orthorhombic BaAg₂ScSe₄ (space group I222) by ML-r²SCAN -> estimated band gap 0.00 eV
cubic MoMn₄Ir (space group F4̄3m), (110) slab by ML-RPBE -> adsorption energy of S by RPBE -2.44 eV